Estimates from a network trained on simulations for possibly hypothetical materials (not first-principles results).

When Sr6ScGa(BO3)6 (#148) is calculated with ML-r2SCAN0, the high-frequency dielectric constant is 2.89.

When Ca4NiRe2O12 (calcium nickel rhenium oxide) (#166) is calculated with ML-hybrid DFT (HSE06), the high-frequency dielectric constant is 4.77.